formula & space group & method & F$_{vib}$(100 K) [meV atom⁻¹] \\
\hline
samarium hafnium vanadium oxide (Sm$_{2}$HfV$_{2}$O$_{9}$) & P6$_{3}$/mmc & ML-r2SCAN+U & 62 \\
lithium vanadium sulfide (Li$_{3}$VS$_{4}$) & P$\bar{4}$3m & ML-r2SCAN+rVV10 & 47 \\
Zr2PaNbNi4MoO16 & Cc & ML-r2SCAN & 65 \\
NiCoGeO$_{4}$ & P4$_{1}$22 & ML-r2SCAN+U & 70 \\
Lu$_{3}$Mn$_{8}$InRh$_{4}$O$_{24}$ & Ima2 & ML-r2SCAN+U & 65 \\
K3Zn2F7 & I4/mmm & ML-r2SCAN+U & 35 \\
rubidium copper tungsten telluride (RbCuWTe$_{4}$) & I$\bar{4}$ & ML-r2SCAN & 9 \\
C$_{4}$H$_{12}$N$_{2}$S$_{2}$Be & C2/c & ML-r2SCAN+rVV10 & 207 \\
RbTi6Te8 & P-3 & ML-r2SCAN+rVV10 & 20 \\
lithium zirconium oxide (Li$_{8}$ZrO$_{6}$) & P6$_{3}$cm & ML-r2SCAN & 76 \\
Ra$_{3}$Mn$_{3}$SbAs$_{2}$F$_{3}$ & I4$_{1}$/a & ML-r2SCAN & 21 \\
Sr2FeVO6 & P21/c & ML-r2SCAN+U & 56 \\
Y$_{6}$NiGe$_{4}$Te$_{3}$S$_{14}$ & P1 & ML-r2SCAN & 32 \\
zirconium iron telluride (ZrFeTe$_{4}$) & Pnnm & ML-r2SCAN & 17 \\
calcium erbium ruthenium oxide (Ca$_{3}$ErRuO$_{6}$) & C2/c & ML-r2SCAN+U & 55 \\
SrSiRuO$_{5}$ & C2/c & ML-r2SCAN & 77 \\